Machine-learning estimates for possibly hypothetical materials (not first-principles results).

[ML-r2SCAN meta-GGA] H7C7SClO2 (No. 2): centroid of the phonon DOS = 1039 cm^-1
[ML-r2SCAN meta-GGA] Sr17CaC2O24 (No. 11): centroid of the phonon DOS = 308 cm^-1
[ML-r2SCAN meta-GGA] MgNiSbO4 (No. 216): centroid of the phonon DOS = 343 cm^-1
[ML-r2SCAN meta-GGA] Pr2Tm6Se3S9 (No. 1): centroid of the phonon DOS = 169 cm^-1
[ML-r2SCAN meta-GGA] NaO2 (sodium hyperoxide) (No. 61): centroid of the phonon DOS = 294 cm^-1
[ML-r²SCAN+U] silver cobalt fluoride AgCoF4 (No. 14): centroid of the phonon DOS = 239 cm^-1
[ML-r²SCAN+U] strontium manganese oxide SrMn2O3 (No. 71): centroid of the phonon DOS = 264 cm^-1
[ML-r2SCAN meta-GGA] Mg3SiGe2Sb6 (Pmmm): centroid of the phonon DOS = 150 cm^-1
[ML-r²SCAN+rVV10] Mg2In2Se2S3 (No. 164): centroid of the phonon DOS = 184 cm^-1
[ML-r2SCAN meta-GGA] K6RaTi3Se9O2 (No. 193): centroid of the phonon DOS = 161 cm^-1
[ML-r²SCAN+rVV10] potassium holmium selenide KHoSe2 (No. 166): centroid of the phonon DOS = 125 cm^-1
[ML-r2SCAN meta-GGA] AlSnIrPt intermetallic (No. 216): centroid of the phonon DOS = 149 cm^-1
[ML-r2SCAN meta-GGA] Zn4Te3S (No. 215): centroid of the phonon DOS = 144 cm^-1
[ML-r2SCAN meta-GGA] indium scandium tantalum oxide In2ScTa3O12 (No. 176): centroid of the phonon DOS = 363 cm^-1
[ML-r²SCAN+U+rVV10] V2I3Br3 (No. 6): centroid of the phonon DOS = 125 cm^-1
[ML-r²SCAN+rVV10] ZnSe2O6F2 (No. 147): centroid of the phonon DOS = 385 cm^-1
[ML-r²SCAN+rVV10] PdSe2 (R-3m): centroid of the phonon DOS = 160 cm^-1
[ML-r2SCAN meta-GGA] lanthanum lutetium sulfide LaLu3S6 (No. 11): centroid of the phonon DOS = 183 cm^-1
[ML-r2SCAN meta-GGA] double perovskite neodymium magnesium titanate: centroid of the phonon DOS = 344 cm^-1
[ML-r2SCAN meta-GGA] Sr3Ca3Mg2Sn4Ge6 (P-3m1): centroid of the phonon DOS = 130 cm^-1
[ML-r2SCAN meta-GGA] BVO4 (I41/a): centroid of the phonon DOS = 536 cm^-1
[ML-r2SCAN meta-GGA] La2Mg8Sc3Re3Au (No. 6): centroid of the phonon DOS = 165 cm^-1
[ML-r2SCAN meta-GGA] Li2ZnSiO4 (C2221): centroid of the phonon DOS = 451 cm^-1
[ML-r²SCAN+U] sodium iron oxide Na7Fe3O8 (No. 2): centroid of the phonon DOS = 296 cm^-1